an ML model of a dielectric-dependent hybrid+SOC gives the La₀.₅Y₀.₅Al₀.₅Sc₀.₅O₃/Pb₀.₅Sr₀.₅HfO₃ heterojunction, strained to SmScO₃ (001) (remark: this method failed a lab check) a valence band offset of La₀.₅Y₀.₅Al₀.₅Sc₀.₅O₃ with respect to Sr₀.₅Pb₀.₅HfO₃ of -0.84 eV.
an ML model of a dielectric-dependent hybrid+SOC gives the NaNbO₃/BiIn₀.₂₅Sc₀.₇₅O₃ heterojunction, strained to Sr₀.₅Pb₀.₅HfO₃ (001) (remark: this method failed a lab check) a valence band offset of NaNbO₃ with respect to BiSc₀.₇₅In₀.₂₅O₃ of -0.36 eV.
an ML model of a dielectric-dependent hybrid+SOC predicts that the Sr₀.₅Pb₀.₅Zr₀.₇₅Hf₀.₂₅O₃/CaZrO₃ heterojunction, strained to KTa₀.₇₅Sb₀.₂₅O₃ (001) (remark: this method failed a lab check) has a valence band offset of Sr₀.₅Pb₀.₅Zr₀.₇₅Hf₀.₂₅O₃ with respect to CaZrO₃ of 1.28 eV.
an ML model of a dielectric-dependent hybrid+SOC predicts that the β-In₀.₂₅Al₀.₇₅GaO₃/β-Ga₁.₅Al₀.₅O₃ heterojunction, strained to β-Ga₂O₃ (010) (remark: this method failed a lab check) has a valence band offset of β-Al₀.₇₅In₀.₂₅GaO₃ with respect to β-Al₀.₅Ga₁.₅O₃ of -0.06 eV.